Machine-learning estimates for materials that may not exist (not calculations).

- (101) Ge2Se3 surface (Pnma): ML-r2SCAN+rVV10 γ_surf 0.2 J/m^2
- CaBeGa2O5 (P-3m1), temperature: 300: ML-r2SCAN meta-GGA κL (avg., isotopically pure, 300 K, r2SCAN-BTE) 11 W/m·K
- Ba2PuCo6PtO15 (C2/c): ML-r2SCAN meta-GGA mh 9 m_0
- Ni-Hf-Ge metallic glass (27 at.% Hf and 18 at.% Ge, balance Ni): ML-r2SCAN with HSE06's shift (remark: a learned potential made the glass; this method failed a lab check) predicted Tauc bandgap Eg 3.1 eV
- Pt(001) on ZnO(10−10): ML-r2SCAN+rVV10 (remark: this method failed a lab check) work of separation 1.9 J/m^2
- 1L SnS supported on Ru(11-20): ML-r2SCAN+rVV10 unrelaxed work of adhesion 4.3 J/m^2
- (10-13) Mg2IrIn surface (P63/mmc): ML-r2SCAN meta-GGA work function φ 3.7 eV
- Sr3MgPt2AuCa2 (Amm2): ML-r2SCAN meta-GGA shear modulus 20 GPa
- Ba2TiGe2O8 (P4bm): ML-HSE06 hybrid DFT electronic part of the relative permittivity (εel) 3.1
- (010) Li4Tc3BO14 surface (Cmcm): ML-r2SCAN meta-GGA ionization potential (IP) 8.0 eV
- Li3Mg3SbAs2 (Imm2): ML-r2SCAN+rVV10 κL (avg., isotopically pure, 300 K, r2SCAN-BTE) 4 W/m·K
- Sr2Ce2UVCl18 (P1): ML-r2SCAN+U bulk modulus 17 GPa